These calculated values have been blurred a little, so none is exact.

For ZrS$_3$/GaSe bilayer (remark: this method failed a lab check: barrier for holes), approximate r2SCAN+rVV10 with HSE06 band edges gives the hole barrier from the lower sheet into the upper as about 0.3 eV.
In the case of LaOCl/SnSe$_2$ bilayer (remark: this method failed a lab check: barrier for holes), the hole barrier from the lower sheet into the upper from approximate r2SCAN+rVV10 with HSE06 band edges is 1.4 eV.
If you need the hole barrier from the lower sheet into the upper for MoSTe/PdSe$_2$ bilayer (remark: this method failed a lab check: barrier for holes), approximate r2SCAN+rVV10 with HSE06 band edges gives -1.00 eV.
The value we adopt for the approximate r2SCAN+rVV10 with HSE06 band edges hole barrier from the lower sheet into the upper of HfS3 on InSe (remark: this method failed a lab check: barrier for holes) is about -0.2 eV.
The hole barrier from the lower sheet into the upper for Mo$_{0.25}$W$_{0.75}$S$_2$/PtSSe bilayer (remark: this method failed a lab check: barrier for holes), according to approximate r2SCAN+rVV10 with HSE06 band edges, is -0.20 eV.
Our approximate r2SCAN+rVV10 with HSE06 band edges estimate of the hole barrier from the lower sheet into the upper for PdS$_2$/MoSeS bilayer (remark: this method failed a lab check: barrier for holes) is 0.2 eV.
The approximate r2SCAN+rVV10 with HSE06 band edges prediction for the hole barrier from the lower sheet into the upper of WS$_2$/HfS$_3$ bilayer (remark: this method failed a lab check: barrier for holes) is -0.88 eV.
Approximate r2SCAN+rVV10 with HSE06 band edges | WSeS/Mo$_{0.5}$W$_{0.5}$Se$_2$ bilayer (remark: this method failed a lab check: barrier for holes) | hole barrier from the lower sheet into the upper | 0.4 eV
What does approximate r2SCAN+rVV10 with HSE06 band edges give for the hole barrier from the lower sheet into the upper of BN/MoSi$_2$N$_4$ bilayer (remark: this method failed a lab check: barrier for holes)? 1.35 eV.
[approximate r2SCAN+rVV10 with HSE06 band edges] The hole barrier from the lower sheet into the upper for ZrNBr on Bi2Te3 (remark: this method failed a lab check: barrier for holes) is about 1.65 eV.
[approximate r2SCAN+rVV10 with HSE06 band edges] The hole barrier from the lower sheet into the upper for BiTeBr on phosphorene (remark: unreliable, as it has next to no gap; this method failed a lab check: barrier for holes) is 1.04 eV.
